Machine-learning estimates, not calculations

| Formula | Method | Remark | Ideal work of separation [J m⁻²] |
|---|---|---|---|
| P4/mmm FeNi(100) deposited on Pnma LaCrO3(100) | ML-estimated r2SCAN+rVV10 | this method failed a lab check: work of separation | 1.4 |
| Pnma LaAsTe(100) deposited on P4mm PbTiO3(100) | ML-estimated r2SCAN+rVV10 | - | 1.4 |
| Immm Ti3B4(001) deposited on R-3m RbDyO2(10-11) | ML-estimated r2SCAN+rVV10 | this method failed a lab check: work of separation | 1.2 |
| Pm-3m ScPd3(110) deposited on P63/mmc Ti2AlC(0001) | ML-estimated r2SCAN+rVV10 | - | 4.4 |
| Y(0001)/Ta3N5(110) stack | ML-estimated r2SCAN+rVV10 | this method failed its lab check | 2.6 |
| Pnma Ir2Si(100) deposited on P21/c Bi2O3(10-1) | ML-estimated r2SCAN+rVV10 | this method failed a lab check: work of separation | 1.1 |
| Fd-3m LiGa(110) on Cmcm V2B3(010) | ML-estimated r2SCAN+rVV10 | - | 2.9 |
| P213 CoSi(100) deposited on Im-3m W(110) | ML-estimated r2SCAN+rVV10 | - | 4.6 |
| Fm-3m InTe(111) deposited on Pm-3n Nb3Sn(100) | ML-estimated r2SCAN+rVV10 | - | 2.4 |
| Pm-3m PrCd(100) deposited on I4/mmm Sr4P2O(001) | ML-estimated r2SCAN+rVV10 | this method failed a lab check: work of separation | 1.1 |
| I4/mmm Y2BiO2(001) deposited on Fm-3m KCl(100) | ML-estimated r2SCAN+rVV10 | this method failed a lab check: work of separation | 0.3 |
| Immm Ti3B4(001) deposited on Imm2 SrSi6N8(110) | ML-estimated r2SCAN+rVV10 | this method failed a lab check: work of separation | 3.4 |
| Cmcm Pd3Te2(010) deposited on Fm-3m PbSe(100) | ML-estimated r2SCAN+rVV10 | this method failed a lab check: work of separation | 0.9 |
| Pnma CaSnO3(001) deposited on F-43m AlAs(110) | ML-estimated r2SCAN+rVV10 | - | 2 |
| Pm-3n Mo3Ga(111) deposited on I41/amd LuPO4(100) | ML-estimated r2SCAN+rVV10 | this method failed a lab check: work of separation | 1.3 |
| Ibam Ti6Ge5(010) deposited on Cmcm TiSi2(021) | ML-estimated r2SCAN+rVV10 | - | 3.1 |
| Pt3Sn(111)/Nb2C(0001) stack | ML-estimated r2SCAN+rVV10 | this method has passed no lab check, and failed one on pairs that react | 4.8 |
| Ni(111)/NbSi2(0001) stack | ML-estimated r2SCAN+rVV10 | this method has passed no lab check, and failed one on pairs that react | 4.5 |
| Pmmn CuTe(001) deposited on I41/amd Mo2N(100) | ML-estimated r2SCAN+rVV10 | - | 1.3 |
| Al(001)/Ta2C(01−11) stack | ML-estimated r2SCAN+rVV10 | this method has passed no lab check, and failed one on pairs that react | 3.1 |
| Fm-3m SrF2(110) deposited on P-4m2 Ga2AsP(100) [zincblende (110)] | ML-estimated r2SCAN+rVV10 | - | 0.8 |
| Cc Cu2SiS3(010) deposited on R-3m CdCN2(01-12) | ML-estimated r2SCAN+rVV10 | - | 1.2 |
| P21/m HfTe3(001) deposited on F-43m AlAs(110) | ML-estimated r2SCAN+rVV10 | this method failed a lab check: work of separation | 0.4 |
| Cmc21 MoP2(010) deposited on Fm-3m MgS(100) | ML-estimated r2SCAN+rVV10 | this method failed a lab check: work of separation | 0.4 |